Machine-learning estimates, not calculations

Crystal; Theory; Remark; W_sep [J/m²]
P4/nmm ThOTe(001) on F-43m CdS(100); estimated r2SCAN+rVV10; -; 0.46
TiN(001)–BeO(10−10) interface; estimated r2SCAN+rVV10; this method failed a lab check: a work of adhesion's change between two substrates; 0.74
Ge4As2Te7(0001) with an YGa2(11-20) overlayer; estimated r2SCAN+rVV10; this method failed a lab check: work of separation; 0.97
SrMg2As2(10-11) with a TiSi2(001) [Cmcm] overlayer; estimated r2SCAN+rVV10; this method failed a lab check: work of separation; 0.94
Pb(111)–NbN(001) interface; estimated r2SCAN+rVV10; this method has passed no lab check, and failed one on pairs that react; 1.04
RbSmSe2(10-14) with a Tc(10-10) overlayer; estimated r2SCAN+rVV10; this method failed a lab check: work of separation; 1.56
LaLuO3(100) with a ZrTe3(001) overlayer; estimated r2SCAN+rVV10; this method failed a lab check: work of separation; 0.56
Fddd TiGe2(111) on Pnnm Bi2O2S(110); estimated r2SCAN+rVV10; this method failed a lab check: work of separation; 0.62
Sb2Se3(100) with a LaOF(100) overlayer; estimated r2SCAN+rVV10; -; 0.43
Pm-3n Mo3Si(110) on P42/mnm V8N(110); estimated r2SCAN+rVV10; -; 5.4
CsCl(110) with a Ba3TiS5(001) overlayer; estimated r2SCAN+rVV10; -; 0.46
Cu3Au(111) on Nb2C(0001) (anti-CdI2 structure); estimated r2SCAN+rVV10; this method has passed no lab check, and failed one on pairs that react; 4.07
NaF(100) with a MgAu(111) overlayer; estimated r2SCAN+rVV10; this method failed a lab check: work of separation; 0.55
Pr2O2S(0001) with a TaSe3(001) overlayer; estimated r2SCAN+rVV10; this method failed a lab check: work of separation; 0.66
Y3TaO7(100) with a LiZn(110) overlayer; estimated r2SCAN+rVV10; this method failed a lab check: work of separation; 1.42
Cd(0001)–Sc2Si2O7(110) interface; estimated r2SCAN+rVV10; this method failed a lab check: a work of adhesion's change between two substrates; 0.45
MnIr(101) with a MnGa(001) overlayer; estimated r2SCAN+rVV10; -; 4.08
P63/mmc Co(0001) on Fm-3m Rh(100); estimated r2SCAN+rVV10; -; 4.7
Fm-3m Rh2P(100) on Pnnm In4Se3(010); estimated r2SCAN+rVV10; this method failed a lab check: work of separation; 1.38
R-3m Ti5Al2C3(0001) on P63/mmc Zr(10-10); estimated r2SCAN+rVV10; -; 3.59
HfW2(111) with a Pt2Te3(0001) overlayer; estimated r2SCAN+rVV10; -; 2.5
Ta3B2(110) with a NiTe2(0001) overlayer; estimated r2SCAN+rVV10; -; 2.58
ZnSe(110) with a ScPt(111) overlayer; estimated r2SCAN+rVV10; this method failed a lab check: work of separation; 1.4
BeO(10-10) with a PbI2(0001) overlayer; estimated r2SCAN+rVV10; -; 0.26
BaMoO4(001) with an AgLaOS(102) overlayer; estimated r2SCAN+rVV10; -; 0.71
ScPt(110) with a Ni3C(01-12) overlayer; estimated r2SCAN+rVV10; -; 3.71
PrMg2(110) with a LaRu2(110) overlayer; estimated r2SCAN+rVV10; -; 3.3
Be(0001)–AlF3(10−10) interface; estimated r2SCAN+rVV10; this method failed a lab check: a work of adhesion's change between two substrates; 0.47
LaH2(111) with a ZrTe2(0001) overlayer; estimated r2SCAN+rVV10; -; 1.7
LaS(100) with an InTe(100) overlayer; estimated r2SCAN+rVV10; -; 1.21
C2 Ni5Ge3(100) on Fm-3m LaTe(100); estimated r2SCAN+rVV10; -; 2.38
NiAs(10-11) with a HfTe5(010) overlayer; estimated r2SCAN+rVV10; -; 0.7